Approximate values from a learned model for possibly hypothetical materials (not first-principles results).

melt-quenched amorphous Zr0.64Mg0.36O0.769N0.58 by ML-r²SCAN with HSE06's shift (remark: a learned potential made the glass; this method failed a lab check) -> predicted Tauc band gap 3.26 eV
amorphous Si76Al16Zr8 oxide by ML-r²SCAN with HSE06's shift (remark: a learned potential made the glass; this method failed a lab check) -> predicted Tauc band gap 5.97 eV
melt-quenched amorphous 44.3ZrO2-19.5La2O3-14.8Al2O3-21.5TiO2 (mol%) by ML-r²SCAN with HSE06's shift (remark: a learned potential made the glass; this method failed a lab check) -> predicted Tauc band gap 4.65 eV
melt-quenched amorphous Ge36Y32Se32 by ML-r²SCAN with HSE06's shift (remark: a learned potential made the glass; this method failed a lab check) -> predicted Tauc band gap 1.65 eV
melt-quenched amorphous Si0.63W0.29Zr0.08O1.871N0.28 by ML-r²SCAN with HSE06's shift (remark: a learned potential made the glass; this method failed a lab check) -> predicted Tauc band gap 3.99 eV
melt-quenched amorphous 81.7ZrO2-18.3La2O3 (mol%) by ML-r²SCAN with HSE06's shift (remark: a learned potential made the glass; this method failed a lab check) -> predicted Tauc band gap 5.19 eV
melt-quenched amorphous Sb38Hg25S37 by ML-r²SCAN with HSE06's shift (remark: a learned potential made the glass; this method failed a lab check) -> predicted Tauc band gap 0.80 eV
melt-quenched amorphous 63.2SiO2-12.9P2O5-19.9TiO2-4.1B2O3 (mol%) by ML-r²SCAN with HSE06's shift (remark: a learned potential made the glass; this method failed a lab check) -> predicted Tauc band gap 4.64 eV
melt-quenched amorphous 67TiO2-19WO3-14ZrO2 (mol%) by ML-r²SCAN with HSE06's shift (remark: a learned potential made the glass; this method failed a lab check) -> predicted Tauc band gap 4.00 eV
melt-quenched amorphous Ge20Te10S70 by ML-r²SCAN with HSE06's shift (remark: a learned potential made the glass; this method failed a lab check) -> predicted Tauc band gap 1.86 eV
melt-quenched amorphous La0.6Si0.4O1.133N0.378 by ML-r²SCAN with HSE06's shift (remark: a learned potential made the glass; this method failed a lab check) -> predicted Tauc band gap 4.09 eV
melt-quenched amorphous Hf0.52Bi0.48O0.826N0.623 by ML-r²SCAN with HSE06's shift (remark: a learned potential made the glass; this method failed a lab check) -> predicted Tauc band gap 2.66 eV
melt-quenched amorphous 36.7Al2O3-19.5Ta2O5-21.9TiO2-21.9SiO2 (mol%) by ML-r²SCAN with HSE06's shift (remark: a learned potential made the glass; this method failed a lab check) -> predicted Tauc band gap 4.48 eV
melt-quenched amorphous 91.9SiO2-6.5Al2O3-1.6B2O3 (mol%) by ML-r²SCAN with HSE06's shift (remark: a learned potential made the glass; this method failed a lab check) -> predicted Tauc band gap 7.39 eV
amorphous Ti54Te31Ta15 oxide by ML-r²SCAN with HSE06's shift (remark: a learned potential made the glass; this method failed a lab check) -> predicted Tauc band gap 3.79 eV
amorphous Hf50La20Ti17Cu13 oxynitride with 45% N by ML-r²SCAN with HSE06's shift (remark: a learned potential made the glass; this method failed a lab check) -> predicted Tauc band gap 3.11 eV
amorphous Zr80Y20 oxide by ML-r²SCAN with HSE06's shift (remark: a learned potential made the glass; this method failed a lab check) -> predicted Tauc band gap 5.14 eV
amorphous Al42Si31Y27 oxide by ML-r²SCAN with HSE06's shift (remark: a learned potential made the glass; this method failed a lab check) -> predicted Tauc band gap 6.24 eV
melt-quenched amorphous 80.2HfO2-10.2La2O3-9.6Bi2O3 (mol%) by ML-r²SCAN with HSE06's shift (remark: a learned potential made the glass; this method failed a lab check) -> predicted Tauc band gap 4.25 eV
melt-quenched amorphous 84TeO2-6.4Ta2O5-7.4ZrO2-2.1BaO (mol%) by ML-r²SCAN with HSE06's shift (remark: a learned potential made the glass; this method failed a lab check) -> predicted Tauc band gap 3.64 eV
amorphous Al49Zr31Y20 oxide by ML-r²SCAN with HSE06's shift (remark: a learned potential made the glass; this method failed a lab check) -> predicted Tauc band gap 5.50 eV
amorphous Al34Si23Co22Ca21 oxide by ML-r²SCAN with HSE06's shift (remark: a learned potential made the glass; this method failed a lab check) -> predicted Tauc band gap 4.56 eV
amorphous Ti54Ge41Mg5 oxide by ML-r²SCAN with HSE06's shift (remark: a learned potential made the glass; this method failed a lab check) -> predicted Tauc band gap 4.33 eV
melt-quenched amorphous 48.6Nb2O5-34.9Ta2O5-16.5ZrO2 (mol%) by ML-r²SCAN with HSE06's shift (remark: a learned potential made the glass; this method failed a lab check) -> predicted Tauc band gap 4.28 eV
melt-quenched amorphous 57.9SiO2-32.8SrO-9.3In2O3 (mol%) by ML-r²SCAN with HSE06's shift (remark: a learned potential made the glass; this method failed a lab check) -> predicted Tauc band gap 4.71 eV
amorphous B61Zr21Al18 oxide by ML-r²SCAN with HSE06's shift (remark: a learned potential made the glass; this method failed a lab check) -> predicted Tauc band gap 5.79 eV
melt-quenched amorphous Sb20Ga12Se40Si28 by ML-r²SCAN with HSE06's shift (remark: a learned potential made the glass; this method failed a lab check) -> predicted Tauc band gap 1.06 eV
melt-quenched amorphous Sb36La22Te42 by ML-r²SCAN with HSE06's shift (remark: a learned potential made the glass; this method failed a lab check) -> predicted Tauc band gap 1.00 eV
melt-quenched amorphous Sb30Si22Se44Te4 by ML-r²SCAN with HSE06's shift (remark: a learned potential made the glass; this method failed a lab check) -> predicted Tauc band gap 1.07 eV
melt-quenched amorphous 64.9BaO-18.9Al2O3-16.2Y2O3 (mol%) by ML-r²SCAN with HSE06's shift (remark: a learned potential made the glass; this method failed a lab check) -> predicted Tauc band gap 4.73 eV
amorphous Sb34Ag9Ga7Te50 by ML-r²SCAN with HSE06's shift (remark: a learned potential made the glass; this method failed a lab check) -> predicted Tauc band gap 0.54 eV
melt-quenched amorphous Sn33Se67 by ML-r²SCAN with HSE06's shift (remark: a learned potential made the glass; this method failed a lab check) -> predicted Tauc band gap 0.98 eV